# Surrogate-model predictions for real and hypothetical materials (not simulated directly)

a-W72Ti25Pt3 (at.%) by ML-DFT-r2SCAN (remark: a learned potential made the glass) => energy of formation ΔE_f 0.3 eV per atom
Pt3SnO8 in P21/c, no. 14 by ML-r²SCANh => predicted band-gap energy 1.8 eV
YRu2ScGa in I4mm, no. 107 by ML-DFT-r2SCAN => plasma frequency ω_p 3.6 eV
Co(0001) coating on NaTaO3(001) (orthorhombic perovskite type) by ML-r²SCAN+rVV10 with HSE06 band edges => electron Schottky barrier 0.3 eV
Ba2SrH2I3Br in P21 by ML-DFT-r2SCAN => effective mass of electrons 0.8 m_e
ZnSnAsP in I212121, no. 24, Al_Sn center, at the defect's most favorable μ limit by ML-r²SCAN with HSE06 band edges (remark: further charges may be stable) => midgap formation energy 0.1 eV
Ba4HgC3 in P63/mmc, no. 194, V_Hg⁰ center, Hg-rich by ML-DFT-r2SCAN => defect formation energy 0.9 eV
Nb3Te(100) deposited on RbDyS2(0001) by ML-r²SCAN+rVV10 (remark: this method failed a lab check) => work per unit area to separate the interface into two free surfaces 0.3 J m⁻²
non-crystalline Ge8Si33Sb11Se48 (at.%) by ML-r²SCAN+rVV10 (remark: a learned potential made the glass) => mass density 3.8 g/cm3
TlAg7Te2S4 in C2/m, (13-2) surface by ML-r²SCAN+rVV10 => γ_surf 0.4 J m⁻²
non-crystalline (ZrO2)0.613(Al2O3)0.156(SrO)0.231 by ML-DFT-r2SCAN (remark: a learned potential made the glass) => DC dielectric constant 17
ZnSe0.875Te0.125/GaAs0.5625P0.4375 on Si0.25Ge0.75(001) by ML-HSE06 + spin-orbit coupling (remark: this method failed a lab check) => valence band offset E_v(ZnSe0.875Te0.125) − E_v(GaAs0.5625P0.4375) -0.5 eV
SrPb3Br8 in R-3m, no. 166 by ML-r²SCAN+rVV10 => effective hole mass 1.6 m_e
Th2CuO2 in I4/mmm by ML-DFT-r2SCAN => predicted band-gap energy 0.0 eV
cesium orthotitanate (Cs4TiO4) in P-1, no. 2 by ML-DFT-r2SCAN => predicted band-gap energy 3.4 eV
YGaO3(11-20) in P63cm, no. 185 by ML-DFT-r2SCAN => ionization potential (IP) 6.1 eV